Estimates, from a fitted model

ML-estimated formation energy [eV/at.]:
CsAgBi₂SeS₃ | -0.55
Tl(AgSe)2 | -0.18
HoCuO₂ [P2₁/c] | -2.66
YDy3S6 | -2.36
RbZnCl₃ [Pnma] | -1.83
indium(III) chloride | -1.40
HfGe₃ | -0.43
Ca₂Si₃Ni₀.₇Fe₀.₃ | -0.54
Te₅Sb₃ | -0.12
Br₁₅Cs₂GdNaY₃ | -2.15
ZrTa₂Ga | -0.33
CrPb₅S₈ | -0.50
Ba2Ta2O7 | -3.31
KP₃ | -0.31
LiN | -0.33
Cu₃Pd₂ | -0.13
cadmium nitride | 0.25
FeSCl [P21/c] | -0.80
Cd₂BaTe₃ | -1.00
Rb₃K(CrO₄)₂ | -2.09
Sb3IrSe7 | -0.30
Sn₂C₃O₇ | -1.35
Sr₃CrTa₂O₉ | -3.17
Li2MoH2O5 | -1.87
La₆Nb₂B₂Pb₂O₂₁ | -3.04
Se₀.₈₂Mo₂.₁₈O₆ | -1.75
S₄Sc₃ | -2.20
Cs2YAgCl6 | -2.20
BaPt₆ | -0.36
thallium tribromide | -0.58
Sr2InO3Cl | -2.69
MnPd₄ | -0.24